These calculated values have been blurred a little, so none is exact.

As for a pair made of B on the Si site and Ge on the Si site (BSi–GeSi) in β-silicon nitride, the association energy (energy released on pairing) for B$_{Si}^{0}$ + Ge$_{Si}^{0}$ ⇌ (B$_{Si}$-Ge$_{Si}$)$^{0}$ with approximate r2SCAN comes out at about -0.33 eV.
The approximate HSE06 association energy (energy released on pairing) for E$_F$ at the CBM for a pair made of Mg on the Cu site and N on the O site (MgCu–NO) in cuprite (copper(I) oxide) (remark: Mg_Cu–N_O(0) has rearranged away from the named sites; the host may rearrange around Mg_Cu(-1)) is 0.53 eV.
Based on approximate HSE06, the association energy (energy released on pairing) for E$_F$ at the CBM for As on N's site next to Ge on Ga's site in wurtzite GaN (P63mc) is estimated at 0.34 eV.
Note that the approximate r2SCAN association energy (energy released on pairing) for Si$_{Hf}^{2-}$ + Li$_{i}^{+}$ ⇌ (Si$_{Hf}$-Li$_{i}$)$^{-}$ for Si on Hf's site next to interstitial Li in monoclinic HfO2 (P21/c) (remark: some electrons of Si_Hf(-2) may be the host's own) is 1.8 eV.
The table lists the approximate HSE06 association energy (energy released on pairing) for C$_{B}^{+}$ + H$_{i}^{-}$ ⇌ (C$_{B}$-H$_{i}$)$^{0}$ for a pair made of C on the B site and interstitial H (C$_{B}$–H$_{i}$) in hexagonal boron nitride as 2.51 eV.
The association energy (energy released on pairing) for N$_{O}^{0}$ + Y$_{Al}^{0}$ ⇌ (N$_{O}$-Y$_{Al}$)$^{0}$ obtained with approximate r2SCAN for a pair made of N on the O site and Y on the Al site (NO–YAl) in alpha-aluminum oxide (#167) is about 0.10 eV.
Next is B on Be's site next to a vacancy of Be in wurtzite BeO (P63mc), where approximate PBE0 puts the association energy (energy released on pairing) for B$_{Be}^{+}$ + Va$_{Be}^{-}$ ⇌ (B$_{Be}$-Va$_{Be}$)$^{0}$ at 1.24 eV.
If you need the association energy (energy released on pairing) for Mg$_{In}^{-}$ + F$_{i}^{0}$ ⇌ (Mg$_{In}$-F$_{i}$)$^{-}$ for Mg on In's site next to interstitial F in bixbyite In2O3 (Ia-3) (remark: Mg_In–F_i can rearrange into a lower defect; F_i can rearrange into a lower defect), approximate r2SCAN gives about 0.5 eV.
We consider Na on Zn's site next to interstitial Li in wurtzite ZnO (P63mc) (remark: a level of Na_Zn may be missing), for which the approximate r2SCAN association energy (energy released on pairing) for Na$_{Zn}^{-}$ + Li$_{i}^{+}$ ⇌ (Na$_{Zn}$-Li$_{i}$)$^{0}$ is about 0.89 eV.
Property: association energy (energy released on pairing) for Ca$_{La}^{-}$ + F$_{O}^{+}$ ⇌ (Ca$_{La}$-F$_{O}$)$^{0}$; system: a pair made of Ca on the La site and F on the O site (CaLa–FO) in rhombohedral LAO; approximate r2SCAN value: about 0.24 eV.
Checked the approximate r2SCAN association energy (energy released on pairing) for F$_{O}^{+}$ + Va$_{O}^{2+}$ ⇌ (F$_{O}$-Va$_{O}$)$^{3+}$ for a pair made of F on the O site and a vacant O site (FO–VO) in theta-aluminum oxide and got -0.95 eV.
The association energy (energy released on pairing) for Al$_{Y}^{-}$ + Zr$_{Y}^{0}$ ⇌ (Al$_{Y}$-Zr$_{Y}$)$^{-}$ that approximate HSE06 assigns to a pair made of Al on the Y site and Zr on the Y site (AlY–ZrY) in cubic yttria is about 0.46 eV.
The association energy (energy released on pairing) for E$_F$ at midgap that approximate HSE06 assigns to a pair made of Ba on the Hf site and Y on the Hf site (BaHf–YHf) in monoclinic hafnia is -0.65 eV.
For a system consisting of Cl on O's site next to La on Zr's site in monoclinic ZrO2 (P21/c), the approximate PBE0 association energy (energy released on pairing) for Cl$_{O}^{0}$ + La$_{Zr}^{-}$ ⇌ (Cl$_{O}$-La$_{Zr}$)$^{-}$ is 0.3 eV.
Approximate r2SCAN | a pair made of F on the O site and a vacant Al site (FO–VAl) in theta-aluminum oxide | association energy (energy released on pairing) for F$_{O}^{+}$ + Va$_{Al}^{0}$ ⇌ (F$_{O}$-Va$_{Al}$)$^{+}$ | about 0.7 eV
Note on a pair made of Al on the Ga site and Sn on the Ga site (AlGa–SnGa) in beta-gallium(III) oxide: association energy (energy released on pairing) for Al$_{Ga}^{0}$ + Sn$_{Ga}^{+}$ ⇌ (Al$_{Ga}$-Sn$_{Ga}$)$^{+}$ with approximate r2SCAN is about -0.3 eV.
If approximate PBE0 is used for a pair made of C on the O site and F on the O site (CO–FO) in sapphire (aluminum oxide) (remark: C_O–F_O(+4) may not be converged), the resulting association energy (energy released on pairing) for C$_{O}^{3+}$ + F$_{O}^{+}$ ⇌ (C$_{O}$-F$_{O}$)$^{4+}$ is -0.49 eV.
